Machine-learning estimates, not calculations

estimated r2SCAN+rVV10 gives IrF₃(10-14) [R-3c] with a BeTe(110) [F-43m] overlayer a work of separation per unit area of 2.27 J/m^2.

estimated r2SCAN+rVV10 predicts that Im-3m Fe(110) on R-3m RbSmS2(0001) (remark: this method failed a lab check: work of separation) has a work of separation per unit area of 0.37 J/m^2.

estimated r2SCAN+rVV10 predicts that Ni(001) on YVO4(100) (zircon structure) (remark: this method failed a lab check: a work of adhesion's change between two substrates) has an interface separation energy of 1.21 J/m^2.

estimated r2SCAN+rVV10 predicts that R-3c LaCuO3(01-12) on Pm-3m CoGa(110) has a work of separation per unit area of 3.24 J/m^2.

estimated r2SCAN+rVV10 gives HfTe₂(0001) [P-3m1] with a Ti₃AlC(100) [Pm-3m] overlayer a work of separation per unit area of 1 J/m^2.

estimated r2SCAN+rVV10 predicts that Ni₅Ge₃(110) [C2] with a ThNi₂(10-11) [P6/mmm] overlayer has a work of separation per unit area of 3.16 J/m^2.

estimated r2SCAN+rVV10 gives P-3m1 Ta2C(10-10) on P6/mmm ThIr5(11-21) a work of separation per unit area of 6 J/m^2.

estimated r2SCAN+rVV10 predicts that Pm-3m ScPd3(111) on P4/nmm BaHfN2(001) (remark: this method failed a lab check: work of separation) has a work of separation per unit area of 1.2 J/m^2.